Machine-learning estimates, not calculations

Compound & Method & Remark & Work of separation [J/m²] \\
\hline
wurtz-stannite Cu₂HgSiS₄(010) on a rhombohedral InBO₃(101̄4) substrate & surrogate r²SCAN+rVV10 & - & 0.4 \\
cubic HfRu(110) on a tetragonal TiAl₃(112) substrate & surrogate r²SCAN+rVV10 & - & 3.89 \\
cubic Si(100) on a rhombohedral BaTiO₃(112̄0) substrate & surrogate r²SCAN+rVV10 & - & 1.94 \\
monoclinic Sr₂Ru₃O₁₀(100) on a cubic LaMg(111) substrate & surrogate r²SCAN+rVV10 & - & 4.2 \\
P63/mmc Tc(10-11) on P63/mmc Tb(10-10) & surrogate r²SCAN+rVV10 & - & 3.91 \\
Pnma TiSi(210) on Pna21 MgSiN2(100) & surrogate r²SCAN+rVV10 & this method failed a lab check: work of separation & 1.85 \\
V(110) on C-ended Ti3AlC(111) (antiperovskite structure) & surrogate r²SCAN+rVV10 & this method has passed no lab check, and failed one on pairs that react & 5.46 \\
Hf(0001) on Ta2O5(111) (B-type pentoxide structure) & surrogate r²SCAN+rVV10 & this method failed a lab check: a work of adhesion's change between two substrates & 2.77 \\
cubic SrMg(110) on a hexagonal InGaO₃(0001) substrate & surrogate r²SCAN+rVV10 & this method failed a lab check: work of separation & 2.9 \\
rock-salt TbAs(100) on a cubic AuZn(100) substrate & surrogate r²SCAN+rVV10 & - & 1.55 \\
rock-salt TbAs(100) on a trirutile MgSb₂O₆(100) substrate & surrogate r²SCAN+rVV10 & this method failed a lab check: work of separation & 1.59 \\
Pm-3m YPt3(100) on P-3m1 Hf2N2S(01-11) & surrogate r²SCAN+rVV10 & this method failed a lab check: work of separation & 1.97 \\
P63/mmc MnBi(10-10) on Fm-3m NbC(100) & surrogate r²SCAN+rVV10 & - & 1 \\
rhombohedral Bi₄Se₃(0001) on a fcc Pt(111) substrate & surrogate r²SCAN+rVV10 & - & 1.67 \\
FeB-type ZrGe(001) on a hexagonal Hf₅Al₃N(0001) substrate & surrogate r²SCAN+rVV10 & - & 3.23 \\
P63/mmc C(0001) on I41/a CaMoO4(001) & surrogate r²SCAN+rVV10 & this method failed a lab check: work of separation & 0.31 \\